Surrogate-model predictions

film of Cd(0001) on TaN(10−11) (ε-TaN structure) | ML-estimated r²SCAN+rVV10 (remark: this method has passed no lab check, and failed one on pairs that react) | W_sep: 1.6 J m⁻²
cubic RbCaF3(100) covered by hexagonal Cd(0001) | ML-estimated r²SCAN+rVV10 (remark: this method failed a lab check: work of separation) | W_sep: 0.32 J m⁻²
cubic antiperovskite Ca3PN(100) covered by L12 Ni3Si(100) | ML-estimated r²SCAN+rVV10 (remark: this method failed a lab check: work of separation) | W_sep: 2.15 J m⁻²
Pm-3m SrTl(111) on Pm-3m TbZn(110) | ML-estimated r²SCAN+rVV10 | W_sep: 1.59 J m⁻²
P-3m1 CaZn2As2(0001) on F-43m GaAs(111)A | ML-estimated r²SCAN+rVV10 | W_sep: 1.06 J m⁻²
Pmmn RuB2(100) on P6222 NbSi2(10-10) | ML-estimated r²SCAN+rVV10 | W_sep: 3.74 J m⁻²
hexagonal CuS(0001) covered by body-centered tetragonal In(001) | ML-estimated r²SCAN+rVV10 | W_sep: 1.1 J m⁻²
cubic PbSe(111) covered by orthorhombic Cu2SnTe3(121) | ML-estimated r²SCAN+rVV10 (remark: this method failed a lab check: work of separation) | W_sep: 0.57 J m⁻²
AlB2-type YbSi2(10-11) covered by tetragonal Pt3Ge(211) | ML-estimated r²SCAN+rVV10 | W_sep: 3.18 J m⁻²
orthorhombic La3TaO7(110) covered by hexagonal Hf5Si3(0001) | ML-estimated r²SCAN+rVV10 (remark: this method failed a lab check: work of separation) | W_sep: 2.34 J m⁻²
WC-type MoP(10-10) covered by bcc Li(111) | ML-estimated r²SCAN+rVV10 | W_sep: 2.47 J m⁻²
tetragonal AlGaAs2(100) [zincblende (110)] covered by C49 ZrSi2(021) | ML-estimated r²SCAN+rVV10 (remark: this method failed a lab check: work of separation) | W_sep: 1.28 J m⁻²